# ML estimates for possibly hypothetical materials

At the ML-DFT (r2SCAN) level, hexagonal TiScN (space group P-6m2, #187) shows a plasma energy ħω_p of 1.9 eV.
At the ML-DFT (r2SCAN) level, tetragonal titanium monosilicide (space group I41/amd, #141) shows a plasma energy ħω_p of 2.7 eV.
At the ML-DFT (r2SCAN) level, tetragonal PtNi3Co6Ti8 (space group I4/mmm, #139) shows a plasma energy ħω_p of 3.0 eV.
According to ML-DFT (r2SCAN), ScCu2AgGa2 (space group P-3m1) has a plasma energy ħω_p of 5.7 eV.
At the ML-DFT (r2SCAN) level, tetragonal Al4TiSi6 (space group I-42m, #121) shows a plasma energy ħω_p of 3.2 eV.
At the ML-DFT (r2SCAN) level, trigonal Au5Pt2Ag4Cu5 (space group P3m1, #156) shows a plasma energy ħω_p of 6.5 eV.
At the ML-DFT (r2SCAN) level, V2FeCoP2 (space group Pmc21) shows a plasma energy ħω_p of 0.9 eV.
According to ML-DFT (r2SCAN), monoclinic Ag2Sr2Si (space group C2/c, #15) has a plasma energy ħω_p of 1.6 eV.
According to ML-DFT (r2SCAN), monoclinic NpAsTe (space group P21/m, #11) has a plasma energy ħω_p of 1.7 eV.
According to ML-DFT (r2SCAN), tetragonal YGe3Pd2Ru2RhN (space group P4/mmm, #123) has a plasma energy ħω_p of 3.4 eV.
According to ML-DFT (r2SCAN), tetragonal Zn4Mg8Ba (space group I4/mmm, #139) has a plasma energy ħω_p of 4.7 eV.
According to ML-DFT (r2SCAN), tetragonal Pt2FeVAl (space group P4/mmm, #123) has a plasma energy ħω_p of 3.7 eV.
According to ML-DFT (r2SCAN), Y2NiPt3Al2 (space group P-4m2) has a plasma energy ħω_p of 4.3 eV.
At the ML-r2SCAN+rVV10 level, tetragonal Nb4CuTe12Pd3S4 (space group P4/mcc, #124) shows a plasma energy ħω_p of 1.8 eV.
According to ML-DFT (r2SCAN), rhombohedral Ag2BaGeTe4 (space group R3m, #160) has a plasma energy ħω_p of 1.1 eV.
At the ML-DFT (r2SCAN) level, orthorhombic In3AgSc2 (space group Pmm2, #25) shows a plasma energy ħω_p of 4.0 eV.
According to ML-DFT (r2SCAN), tetragonal PdAgNiLa4 (space group I4/mmm, #139) has a plasma energy ħω_p of 3.7 eV.
According to ML-DFT (r2SCAN), trigonal OsTi2 (space group P-3m1, #164) has a plasma energy ħω_p of 4.2 eV.
According to ML-DFT (r2SCAN), tetragonal ZnPd12Sc3 (space group P4/mmm, #123) has a plasma energy ħω_p of 3.9 eV.
At the ML-DFT (r2SCAN) level, trigonal Al19Mn7 (space group P-3m1, #164) shows a r2SCAN plasma frequency of 2.1 eV.
According to ML-DFT (r2SCAN), BaPd3Si5 (space group C2/m) has a plasma energy ħω_p of 3.8 eV.
At the ML-DFT (r2SCAN) level, hexagonal Cr3CoTe8 (space group P-6m2, #187) shows a plasma energy ħω_p of 2.4 eV.
According to ML-DFT (r2SCAN), Zr4Pt2C3 (space group P-3m1) has a plasma energy ħω_p of 3.3 eV.
According to ML-DFT (r2SCAN), tetragonal Mo2Ti3Zr2Sr (space group P4/mmm, #123) has a plasma energy ħω_p of 3.2 eV.